Predictions of a model fitted to DFT:

CaMgPdGe2 (space group I-4m2) | ML-r2SCAN | modulus of hydrostatic compression: 78 GPa